Neural-network predictions for real and hypothetical materials (not first-principles results)

At the ML-r2SCAN+rVV10 with HSE06 band edges level, the Re(0001)/SrO(001) interface shows an n-type SBH of 2.03 eV.

According to ML-r2SCAN+rVV10, a (0 0 1) slab of Sr$_3$Li$_7$Hf$_2$BiS$_9$ (C2/m) (from the bulk band edges) has an ionization energy of 3.50 eV.

At the ML-r2SCAN level, the (10-1) surface of HgHf(AsO4)2 (C2/m) shows an ionization energy of 7.95 eV.

At the ML-r2SCAN and r2SCAN+rVV10 level, SiAs$_2$S$_5$ (P-42$_1$m) shows a static relative permittivity of 7.0.

At the ML-r2SCAN+rVV10 level, a tetragonal SnF$_4$(001)/cubic GaN(110) stack (remark: this method failed a lab check) shows a work of interfacial separation of 0.63 J/m^2.

At the ML-r2SCAN level, SnWSeO$_6$ (P2$_1$/c) shows an ε$_{elec}$ from r2SCAN of 4.61.

At the ML-r2SCAN level, a (0 1 1) slab of zinc dichromate (P2$_1$) (from the bulk band edges) shows an ionization energy of 8.95 eV.

At the ML-r2SCAN level, Y14Mg50Ag3Pd12 (R-3m) shows a heat of formation of -0.34 eV atom⁻¹.

According to ML-r2SCAN, amorphous Si$_{0.77}$Zn$_{0.23}$O$_{1.18}$N$_{0.39}$ (remark: a learned potential made the glass) has an ε(0) of 6.44.

According to ML-r2SCAN, a solid solution of technetium in silver at a temperature of 400 K has a grain-boundary segregation free energy ΔG$_{seg}$ of -0.04 eV.

At the ML-HSE06 level, H$_{i}$ in In$_2$AlN$_3$ (Cmc2$_1$) (remark: further charges may be stable) shows an ε(1+/0) − E$_v$ of 2.06 eV.

According to ML-r2SCAN, Tm$_4$Sc$_{10}$Tc$_2$Sn$_4$As$_3$ (Cmce) (remark: 4f levels left out) has a predicted electronic band gap of 0.00 eV.